Surrogate-model predictions

With estimated hybrid DFT (HSE06), we obtain for a defect pair of a B vacancy and a N antisite on the B site (V_B–N_B) in BN (#216) (remark: shallow levels aren't counted) an ε(1+/0) − E_v of 1.61 eV.

Calculations on a defect pair of a F atom occupying a C lattice site and an Ag atom occupying a Si lattice site (F_C–Ag_Si) in 4H-SiC with ML-predicted hybrid DFT (HSE06) (remark: shallow levels aren't counted) yield an ε(0/1-) − E_v of 1.98 eV.

Calculations on a defect pair of interstitial Fe and a substitutional Be dopant (Fe_i–Be_Si) in diamond cubic Si (#227) with ML-estimated hybrid DFT (HSE06) yield an E_bind (Be_Si²⁻ + Fe_i¹⁺ + h⁺ -> (Be_Si-Fe_i)⁰, positive = bound) of 1.56 eV.

Calculations on a defect pair of interstitial Ni and a Lu atom occupying a Hf lattice site (Ni_i–Lu_Hf) in monoclinic HfO2 (#14) with ML-predicted hybrid DFT (HSE06) yield an E_bind (Lu_Hf¹⁻ + Ni_i²⁻ -> (Lu_Hf-Ni_i)³⁻, positive = bound) of -0.11 eV.

Calculations on a defect pair of a Sr atom occupying a Ga lattice site and a Re atom occupying an In lattice site (Sr_Ga–Re_In) in InGaZnO4 (#10) (chemically ordered alloy) with ML-estimated hybrid DFT (HSE06) yield an E_bind (Re_In²⁺ + Sr_Ga¹⁻ -> (Re_In-Sr_Ga)¹⁺, positive = bound) of 0.7 eV.

With ML-predicted hybrid DFT (HSE06), we obtain for a defect pair of interstitial C and a Te atom occupying an O lattice site (C_i–Te_O) in α-Al2O3 an E_bind (Te_O²⁺ + C_i⁴⁺ -> (Te_O-C_i)⁶⁺, positive = bound) of -1.43 eV.

With estimated hybrid DFT (HSE06), we obtain for migration of the F interstitial in GaN (#186) (wurtzite, q = +1) a migration barrier of 2.31 eV.

Calculations on a defect pair of an O antisite on the Zr site and a C atom occupying a Zr lattice site (O_Zr–C_Zr) in monoclinic ZrO2 with ML-hybrid DFT (HSE06) yield an E_bind (neutral defects, positive = bound) of 1.27 eV.

With estimated hybrid DFT (HSE06), we obtain for migration of the Fe interstitial in ordered Hf0.5Zr0.5O2 (#7) (ordered ferroelectric, q = +1) a migration barrier of 1.99 eV.